# Values estimated by a neural network

| Crystal | Space group | Theory | Remark | Result |
|---|---|---|---|---|
| SrRhFeGa2 | P4/nmm | ML-r2SCAN meta-GGA | - | free-carrier plasma frequency 2.85 eV |
| PbZr0.25Ti0.75O3/La0.5Bi0.5YO3 on BaHf0.25Sn0.75O3(001) | - | an ML model of a dielectric-dependent hybrid+SOC | this method failed a lab check | VBM of PbZr0.25Ti0.75O3 relative to La0.5Bi0.5YO3 -0.09 eV |
| amorphous Se-In-Fe (23 at.% In and 14 at.% Fe, balance Se) | - | ML-r2SCAN+rVV10 | a learned potential made the glass | Young's modulus 30.4 GPa |
| ML WSe2 in contact with VTe2 | - | ML-r2SCAN+rVV10 with HSE06 band edges | this method failed a lab check | Schottky barrier to the conduction band 1.30 eV |